Crystal  Space group  Theory  Estimated band gap E<sub>g</sub> [eV]
Ti2VCoNiGa  P3m1  ML-DFT (r2SCAN)  0.00